Estimated by a model fitted to DFT

Calculations on Fm-3m Tl2PtCl6(110)/Pnma Bi2S3(100) with ML-r²SCAN+rVV10 yield an interfacial work of separation of 0.2 J/m².
Calculations on P-3m1 Pr2O2S(01-11) on Pmc21 AlGaN2(010) [wurtzite (10-10)] with ML-r²SCAN+rVV10 yield an interfacial work of separation of 1.3 J/m².
Calculations on Pm-3m CoAl(110)/I-42d CuInSe2(110) with ML-r²SCAN+rVV10 (remark: this method failed a lab check: work of separation) yield an interfacial work of separation of 1.7 J/m².
With ML-r²SCAN+rVV10, we obtain for P6/mmm NdGa2(0001)/Fddd TiSi2(111) an interfacial work of separation of 2.6 J/m².